Machine-learning estimates, not calculations

{"compound": "film of CuZn (110) on MoC (10−11) (tungsten carbide type)", "method": "ML-r2SCAN+rVV10", "remark": "this method has passed no lab check, and failed one on pairs that react", "reversible work per unit area to separate the interface into two free surfaces [J/m²]": 2.88}
{"compound": "Na2Te (111) (Fm-3m) on a Zr3GeO8 (103) (I-42m) substrate", "method": "ML-r2SCAN+rVV10", "work per unit area to separate the interface into two free surfaces [J/m²]": 0.92}
{"compound": "P42/nmc ZrO2(001) on P3221 SiO2(01-11)", "method": "ML-r2SCAN+rVV10", "work per unit area to separate the interface into two free surfaces [J/m²]": 2.12}
{"compound": "Ti3O (10-11) (P-31c) on a MoP (10-11) (P-6m2) substrate", "method": "ML-r2SCAN+rVV10", "work per unit area to separate the interface into two free surfaces [J/m²]": 4.16}
{"compound": "NbIr (110) (P4/mmm) on a SnO (001) (P4/nmm) substrate", "method": "ML-r2SCAN+rVV10", "remark": "this method failed a lab check: work of separation", "work per unit area to separate the interface into two free surfaces [J/m²]": 1.82}
{"compound": "Fd-3m ZnGa2O4(100) on P-4m2 AlGaAs2(100) [zincblende (110)]", "method": "ML-r2SCAN+rVV10", "work per unit area to separate the interface into two free surfaces [J/m²]": 2.52}
{"compound": "PtCoO2 (0001) (R-3m) on a Cu3TaSe4 (110) (P-43m) substrate", "method": "ML-r2SCAN+rVV10", "remark": "this method failed a lab check: work of separation", "work per unit area to separate the interface into two free surfaces [J/m²]": 2.12}
{"compound": "Ta3AlC2 (0001) (P63/mmc) on a CoPt (101) (P4/mmm) substrate", "method": "ML-r2SCAN+rVV10", "work per unit area to separate the interface into two free surfaces [J/m²]": 5.23}